Estimates for ideal, clean interfaces

## C2/m Hf2Te(001) on Fm-3m TiC(100)
surrogate r²SCAN+rVV10 results
work of separation: 1.39 J/m²

## I4/mcm TlInSe2(100) on P-6m2 InSe(0001)
surrogate r²SCAN+rVV10 results
work of separation: 0.21 J/m²

## LaGa2(0001) on an Al(111) substrate
surrogate r²SCAN+rVV10 results
work of separation: 2.12 J/m²

## In(110) on a RbTmO2(10-11) substrate
surrogate r²SCAN+rVV10 results
remark: this method failed a lab check: work of separation
work of separation: 0.43 J/m²

## YCu5(0001) on a Mg2Si(111) substrate
surrogate r²SCAN+rVV10 results
remark: this method failed a lab check: work of separation
work of separation: 1.84 J/m²

## Zn(0001)/CaCO3(10−14) stack
surrogate r²SCAN+rVV10 results
remark: this method failed a lab check: a work of adhesion's change between two substrates
work of separation: 0.41 J/m²

## Cmcm ScGe(001) on P-3m1 Sb2Te(0001)
surrogate r²SCAN+rVV10 results
work of separation: 0.83 J/m²

## MnIr(112) on a TaSi2(10-10) substrate
surrogate r²SCAN+rVV10 results
work of separation: 4.48 J/m²

## rhombohedral InSe(0001) on an AgCuS(100) substrate
surrogate r²SCAN+rVV10 results
work of separation: 0.25 J/m²

## P6/mmm YbSi2(11-21) on I4/mmm Bi2O2Se(101)
surrogate r²SCAN+rVV10 results
remark: this method failed a lab check: work of separation
work of separation: 1.27 J/m²

## YIr2(100) on a Sr4As2O(001) substrate
surrogate r²SCAN+rVV10 results
remark: this method failed a lab check: work of separation
work of separation: 1.74 J/m²

## SrTiO3(100) on a LiOH(001) substrate
surrogate r²SCAN+rVV10 results
work of separation: 0.73 J/m²